compound & symmetry & case & functional & remark & transition level above valence band (+1/0) [eV] \\
\hline
Rb2LiInAs2 & Cmce & In on Li's site & ML-r2SCAN+rVV10 with HSE06 band edges & further charges may be stable & 1.3 \\
orthorhombic Al$_{2}$Sr$_{2}$O$_{5}$ & Ima2 & chlorine-on-oxygen substitution & ML-hybrid DFT (HSE06) & further charges may be stable & 4.1 \\
tetragonal PtNa$_{2}$Br$_{4}$ & I4/mmm & missing sodium atom & ML-r2SCAN+rVV10 with HSE06 band edges & further charges may be stable & 0.4 \\
PtF4 & Fdd2 & interstitial H & ML-hybrid DFT (HSE06) & further charges may be stable & 1.5 \\
triclinic SnZnCu$_{2}$SeS$_{3}$ & P1 & calcium-on-copper substitution & ML-hybrid DFT (HSE06) & further charges may be stable & 1.1 \\
rhombohedral Bi$_{2}$Pb$_{3}$Te$_{6}$ & R$\bar{3}$m & nitrogen-on-tellurium substitution & ML-hybrid DFT (HSE06) & further charges may be stable & 0.0 \\
orthorhombic copper zinc silicon selenide & - & indium-on-zinc substitution & ML-hybrid DFT (HSE06) & further charges may be stable & 1.4 \\
AgNiSbS3 & P212121 & Sr on Ag's site & ML-r2SCAN with HSE06 band edges & further charges may be stable & 1.5 \\
trigonal Mg$_{2}$CaP$_{2}$ & P$\bar{3}$m1 & missing phosphorus atom & ML-DD-RSH-CAM & further charges may be stable & 2.2 \\
cubic In$_{2}$MnO$_{4}$ & Fd$\bar{3}$m & native indium interstitial & ML-hybrid DFT (HSE06) & further charges may be stable & 2.4 \\
ScAl3C3 & P63/mmc & interstitial H & ML-hybrid DFT (HSE06) & further charges may be stable & 0.7 \\
triclinic C$_{4}$H$_{6}$LiN$_{3}$O$_{6}$ & P$\bar{1}$ & native oxygen interstitial & ML-r2SCAN+rVV10 with HSE06 band edges & further charges may be stable & 1.1 \\
tetragonal copper cadmium germanium selenide (Cu$_{2}$CdGeSe$_{4}$) & I$\bar{4}$2m & gallium-on-cadmium substitution & ML-DD-RSH-CAM & further charges may be stable & 1.2 \\
RuPSe & P21/c & Cl on Se's site & ML-DD-RSH-CAM & further charges may be stable & 0.3 \\
rhombohedral SrMgC$_{2}$O$_{6}$ & R$\bar{3}$c & native strontium interstitial & ML-DD-RSH-CAM & further charges may be stable & 6.7 \\
MgSO4 & Cmcm & Y on Mg's site & ML-hybrid DFT (HSE06) & further charges may be stable & 5.4 \\
Li7AsN4 & P42/nmc & N vacancy & ML-DD-RSH-CAM & further charges may be stable & 3.6 \\
monoclinic Al$_{2}$Ca$_{3}$As$_{4}$ & C2/c & terbium-on-calcium substitution & ML-r2SCAN with HSE06 band edges & further charges may be stable; 4f levels left out & 1.5 \\
tetragonal MoIn$_{2}$O$_{6}$ & P4$_{2}$/mnm & gold-on-molybdenum substitution & ML-DD-RSH-CAM & further charges may be stable & 1.2 \\
cubic trizirconium tetranitride (Zr$_{3}$N$_{4}$) & I$\bar{4}$3d & silicon-on-nitrogen substitution & ML-hybrid DFT (HSE06) & further charges may be stable & 1.2 \\
monoclinic lithium rubidium molybdate (RbLiMoO$_{4}$) & Cc & hydrogen interstitial defect & ML-r2SCAN with HSE06 band edges & further charges may be stable & 4.1 \\
Mg2ZnSe2S & Cmc21 & Fe on Mg's site & ML-hybrid DFT (HSE06) & further charges may be stable & 0.8 \\
Cd2GeSiP4 & I-4 & In on Ge's site & ML-r2SCAN with HSE06 band edges & further charges may be stable & 0.0 \\
Li4NbVWO9 & C2/c & Mg on Li's site & ML-r2SCAN with HSE06 band edges & further charges may be stable & 2.2 \\
monoclinic CdMg$_{2}$Te$_{3}$ & Cc & tellurium-on-cadmium antisite defect & ML-r2SCAN+rVV10 with HSE06 band edges & further charges may be stable & 0.7 \\
orthorhombic HfInCuSe$_{4}$ & Imma & missing indium atom & ML-DD-RSH-CAM & further charges may be stable & 0.4 \\
CsAg5S3 & P42/mnm & Gd on Ag's site & ML-hybrid DFT (HSE06) & further charges may be stable; 4f levels left out & 0.9 \\
orthorhombic yttrium(III) fluoride (YF$_{3}$) & Pnma & lithium interstitial defect & ML-hybrid DFT (HSE06) & further charges may be stable & 8.7 \\
cubic NbGaBa$_{2}$O$_{6}$ & Fm$\bar{3}$m & missing oxygen atom & ML-r2SCAN with HSE06 band edges & further charges may be stable & 3.5 \\
rhombohedral Cd$_{4}$MgS$_{5}$ & R3m & copper-on-magnesium substitution & ML-r2SCAN+rVV10 with HSE06 band edges & further charges may be stable & 0.3 \\
monoclinic Ga$_{2}$Ca$_{3}$P$_{4}$ & C2/c & europium-on-calcium substitution & ML-r2SCAN with HSE06 band edges & further charges may be stable & 0.2 \\
β-bismuth orthoniobate & - & tungsten-on-niobium substitution & ML-hybrid DFT (HSE06) & further charges may be stable & 3.1 \\